Estimated by a model fitted to DFT

estimated HSE06 predicts that interstitial Fe next to interstitial Fe in diamond cubic Si in Fd-3m has a pair binding energy for (Feᵢ-Feᵢ)• from Feᵢ× + Feᵢ• (> 0 is attractive) of 0.34 eV.
surrogate HSE06 gives a defect pair of a Cl dopant on an O site and a Cu dopant on a Ti site in anatase TiO₂ a pair binding energy for (Cl_{O}-Cu_{Ti})•••••• from Cl_{O}••••••• + Cu_{Ti}′ (> 0 is attractive) of 2.26 eV.
ML-predicted HSE06 predicts that a defect pair of a B dopant on a Hf site and a F dopant on an O site in monoclinic HfO₂ in P2₁/c has a pair binding energy for (B_{Hf}-F_{O})′ from B_{Hf}′′ + F_{O}• (> 0 is attractive) of 1.1 eV.
ML-estimated HSE06 predicts that a defect pair of a Se dopant on an O site and a vacancy on the Zr sublattice in HfZrO₄ in Pc (an ordered alloy) has a pair binding energy for neutral pair from neutral constituents (> 0 is attractive) of 5.52 eV.
ML-estimated HSE06 gives a defect pair of a C dopant on a Ga site and Ni at an interstitial site in wurtzite GaN in P6₃mc a pair binding energy for E_F at the CBM (> 0 is attractive) of 1.56 eV.
estimated HSE06 predicts that Sn on C's site next to interstitial Cr in C in Fd-3m has a pair binding energy for (Sn_{C}-Crᵢ)× from Sn_{C}× + Crᵢ× (> 0 is attractive) of 1.32 eV.
ML-HSE06 predicts that a defect pair of a C dopant on a N site and a Zr dopant on a Si site in beta-Si₃N₄ in P6₃/m has a pair binding energy for neutral pair from neutral constituents (> 0 is attractive) of -0.44 eV.
ML-HSE06 gives Ge on Zn's site next to interstitial H in InGaZnO4 in P2/m (an ordered alloy) a pair binding energy for neutral pair from neutral constituents (> 0 is attractive) of -0.52 eV.
estimated HSE06 gives Cu on Si's site next to N on O's site in α-quartz SiO2 in P3221 a pair binding energy for (Cu_{Si}-N_{O})× from Cu_{Si}× + N_{O}× (> 0 is attractive) of 3.2 eV.
ML-predicted HSE06 predicts that a defect pair of a B dopant on a Zr site and a vacancy on the O sublattice in m-ZrO₂ has a pair binding energy for (B_{Zr}-V_{O})× from B_{Zr}′ + V_{O}• (> 0 is attractive) of 1.03 eV.
estimated HSE06 predicts that a defect pair of a Fe dopant on a Ga site and a Na dopant on a Ga site in zinc blende GaAs in F-43m has a pair binding energy for (Fe_{Ga}-Na_{Ga})× from Fe_{Ga}× + Na_{Ga}× (> 0 is attractive) of 0.36 eV.
estimated HSE06 gives Mo on In's site next to interstitial H in zinc-blende InP in F-43m a pair binding energy for E_F at the CBM (> 0 is attractive) of 1.07 eV.